* a-Al0.66Ti0.22Ta0.12O1.73: ML-r2SCAN with HSE06's shift (remark: a learned potential made the glass; this method failed a lab check) estimated Tauc gap energy E_T 4.4 eV
* β-Ga2O3/β-AlGaO3 heterojunction on β-Al1.25In0.5Ga0.25O3(010): an ML model of a dielectric-dependent hybrid+SOC (remark: this method failed a lab check) valence-band edge of β-Ga2O3 above that of β-AlGaO3 0.0 eV
* film of orthorhombic CaNb2O4(100) on polar orthorhombic ZrO2(110): ML-r2SCAN+rVV10 (remark: this method failed a lab check) interface separation energy 1.7 J m-2
* film of cubic SrF2(110) on cubic BaSnO3(100): ML-r2SCAN+rVV10 (remark: this method failed a lab check) interface separation energy 1.1 J m-2
* Nb0.41Hf0.31P0.28 metallic glass: ML-r²SCAN (remark: a learned potential made the glass) density ρ 9.6 g/cm3
* amorphous germanium aluminum oxynitride (Al/(Ge+Al) = 0.21, N/(N+O) = 0.13): ML-r²SCAN (remark: a learned potential made the glass) E_form -2.1 eV atom⁻¹
* Ga2CuAgO4 (#187), Si-for-Ga substitution (Si_Ga): ML-r2SCAN with HSE06 band edges (remark: further charges may be stable) ε(+/0) − E_v 1.6 eV
* RhAlS3 (#11): ML-HSE06 estimated energy band gap 1.9 eV
* Al3Co2Ti3 (#139): ML-r²SCAN bulk elastic modulus 140 GPa
* AgOs2W (#63): ML-r²SCAN estimated energy band gap 0.0 eV
* WCs2O4(001) surface (#62), from the bulk band edges: ML-HSE06 ionization energy 6.9 eV
* a-Si0.61Ta0.26La0.13O2.06: an ML model of a learned potential density ρ 4.1 g/cm3
* NiFe2SiO6 (P21/c): ML-r2SCAN+U estimated energy band gap 2.3 eV
* AgMg(110) on B-ended Mo2B(001) (CuAl2 structure): ML-r2SCAN+rVV10 (remark: this method failed a lab check) work of interfacial separation per unit area 2.5 J m-2
* SnLi2OS2(100) surface (#36), from the bulk band edges: ML-r2SCAN+rVV10 ionization energy 6.2 eV
* InAs0.875Sb0.125/In0.6875Al0.3125As on InAs(001): ML-HSE06+SOC (remark: this method failed a lab check) valence-band edge of InAs0.875Sb0.125 above that of In0.6875Al0.3125As 0.2 eV